Surrogate-model predictions for known or invented materials.

ML-r²SCAN run on (111)-oriented MgNi4Au3 surface (I4/mmm, tetragonal) finished: electron work function = 4.52 eV
ML-r²SCAN run on (010)-oriented Ca5Au4Zn surface (Pmmm, orthorhombic) finished: electron work function = 3.01 eV